This document contains no calculations or measurements, only machine-learned estimates of what each named method would give. Some random noise has been added.

In this work, the association energy (neutral pair from neutral constituents, energy cost of separating the pair) for the (Hf_Ge + S_i) complex in germanium (Ge) at the ML-estimated HSE06 level is 1.98 eV.
For the Gd5Si3 (relaxed from COD 1533596)/Ge (111) interface with beryllium occupying one Ge site (remark: an idealized interface), the ML-estimated r²SCAN dopant segregation energy is -0.99 eV.
For aluminum substituting for Si at the Si (111) face beneath a layer of MgPd (relaxed from COD 1538006) (remark: an idealized interface), ML-estimated r²SCAN gives the dopant segregation energy as about -1.7 eV.
[ML-estimated r²SCAN] The interface segregation energy for the IrO2/Si (110) heterointerface hosting bismuth on the Si sublattice (remark: an idealized interface) is about -1.4 eV.
In the ML-estimated r²SCAN+rVV10 description of Pt (001) deposited over 7.3 aluminum atoms per square nanometre on SiO2 (101) (α-cristobalite structure) (remark: this method failed a lab check: a work of adhesion's change between two substrates), the relaxed adhesion energy (work per area to split the interface, minimized over which surface keeps the impurity) is 0.53 J/m².
